These calculated values have been blurred a little, so none is exact

monoclinic HfO2, Sc occupying one Hf site directly beside the N-on-O substitution / approximate HSE06 / binding energy of the neutral pair 1.8 eV